To the reader: each result here is what a machine-learned model estimates the named functional would give, not a calculation or measurement. Some random noise has been added.

Estimated binding energy (positive if they attract) (between neutral defects) for the B–Ru complex (B$_{Cd}$–Ru$_{i}$) in cubic cadmium telluride (ML-estimated HSE): 2.4 eV.
Within the ML-estimated r²SCAN approximation, the dopant segregation energy (best interface site relative to the semiconductor interior, negative if the interface is preferred) for Se on a host lattice site at the silicon(100) face beneath a layer of purple plague (remark: an idealized interface) takes the value about -2.6 eV.
The work of separation that ML-estimated r²SCAN assigns to molybdenum disilicide-type molybdenum disilicide (001) coated with rhenium(0001), with S at 7.0 atoms per nm² at the boundary (remark: not checked against measurements) is 0.59 J/m2.
If ML-estimated r²SCAN is used for ruthenium aluminide (110) in contact with indium oxide (110) (bixbyite type) across an interface containing F impurities at 9.6e14 cm⁻² (remark: not checked against measurements), the resulting work of separation (relaxed separated slabs minus the joined interface, per unit area, with the impurity on its preferred side) is about 1.2 J/m2.
ML-estimated r2SCAN+rVV10 predicts the impurity-modified work of separation for a layer of scandium(0001) on a substrate of TaN-terminated tantalum nitride (0001) (ε-TaN type) with C at 0.86 monolayer coverage sandwiched between them (remark: this method has passed no lab check, and failed one on pairs that react) to be about 1.52 J/m2.
Turning to an extra Cr atom between lattice sites at the germanium(110) face beneath a layer of cobalt (remark: an idealized interface), the ML-estimated r²SCAN best-site segregation energy amounts to about -3.6 eV.
Based on ML-estimated r2SCAN+rVV10, the relaxed work of adhesion for copper(111) on B-terminated aluminium diboride-type tantalum diboride (0001) with C at 0.77 monolayer coverage where the two meet (remark: this method has passed no lab check, and failed one on pairs that react) is estimated at about 1.3 J/m2.
The value we adopt for the ML-estimated r2SCAN+rVV10 impurity-modified work of separation of nickel(111) deposited over N at 2.1 atoms per nm² on Pt-terminated delafossite-type PtCoO2(0001) (remark: this method has passed no lab check, and failed one on pairs that react) is 5.24 J/m2.
The value we adopt for the ML-estimated HSE association energy (positive if bound) for neutral pair from neutral constituents of a C_Hf-N_i pair in hafnium(IV) silicate (I41/amd) is 2.2 eV.
Based on ML-estimated r²SCAN, the relaxed work of separation for the interface between lanthanum(111) and W-terminated tungsten carbide-type tungsten carbide (0001) containing 2.3 atoms/nm² of O (remark: not checked against measurements) is estimated at 2.6 J/m2.
The dopant segregation energy (positive if the dopant prefers the semiconductor interior to every interface site) obtained with ML-estimated r²SCAN for In on a host lattice site in the interfacial region of palladium monosilicide (MnP type)/SiGe(110) (remark: an idealized interface) is -1.15 eV.
Within ML-estimated r²SCAN, the interface segregation energy (referenced to the dopant inside the semiconductor, negative if the best interface site attracts it) for the a-Si0.9Ge0.1O2/silicon(100) interface with one Sb atom in place of a host Si atom (remark: an idealized interface; a learned potential made the glass) comes to about -0.4 eV.
In this work, the pairing energy for neutral defects (energy cost of separating the pair) for a pair made of a B substitutional and interstitial Na in diamond-cubic Ge (Fd-3m) at the ML-estimated HSE level is 0.85 eV.
For the work of separation (relaxed separated slabs minus the joined interface, per unit area, with the impurity on its preferred side) of the interface between AgMg(110) and fluorite-type cobalt disilicide (111) containing 8.2 O atoms per square nanometre (remark: this method has passed no lab check, and failed one on pairs that react), ML-estimated r2SCAN+rVV10 yields about 2.55 J/m2.
In this work, the bulk-to-interface segregation energy for the Cu_i defect sitting between the lead (fcc) film and the silicon(110) surface (remark: an idealized interface) at the ML-estimated r²SCAN level is about -1.46 eV.
For one Ge atom in place of a host Si atom placed at the hafnium nitride (rock salt)-on-silicon(110) interface (remark: an idealized interface), the best-site segregation energy expected from ML-estimated r²SCAN is -0.3 eV.
The table lists the ML-estimated r2SCAN+rVV10 work of adhesion (energy per area to part the interface into relaxed surfaces, leaving the impurity where the energy is lower) for Fe2P-type palladium silicide (11-21) coated with chromium(110), with B impurities at 1.2e15 cm⁻² at the boundary (remark: this method has passed no lab check, and failed one on pairs that react) as 2.8 J/m2.
